Surrogate-model predictions

{"formula": "silicon", "case": "Cr_i, q = +1", "xc": "ML-predicted r2SCAN", "energy barrier for diffusion (excluding formation) [eV]": 0.75}
{"formula": "Ge", "case": "Si substituting Ge and migrating via a Ge vacancy, q = -2, diamond-cubic", "xc": "estimated HSE06", "migration barrier [eV]": 1.18}
{"formula": "GeO2", "sg": "P3121", "case": "interstitial iron diffusion, α-quartz, charge 0", "xc": "ML-r2SCAN", "energy barrier for diffusion (excluding formation) [eV]": 0.37}
{"formula": "ZnTe", "sg": "F-43m", "case": "interstitial As diffusion, zinc-blende, charge +2", "xc": "ML-estimated HSE06", "migration barrier [eV]": 0.71}